{"formula": "ZnPt3Ca3", "sg": "P-42m", "xc": "ML-r2SCAN", "reflection dip wavelength λ_dip [nm]": 456}
{"formula": "La2Sc3InGe4", "sg": "I4/mmm", "xc": "ML-r2SCAN", "reflection dip wavelength λ_dip [nm]": 491}